These calculated values have been blurred a little, so none is exact

| Compound | System | Method | Remark | Binding energy (positive if they attract) (between neutral defects) [eV] |
|---|---|---|---|---|
| monoclinic HfO2 | Sn–F defect pair (Sn_Hf–F_i) | approximate HSE06 | Sn_Hf–F_i can rearrange into a lower defect; the host may rearrange around F_i(0); F_i can rearrange into a lower defect | -0.21 |